Estimates, from a fitted model

Yes — the room-temperature ML-estimated a-axis lattice constant of La0.06Sc0.94Al4 (space group I4/mmm, #139) is 7.75 Angstrom.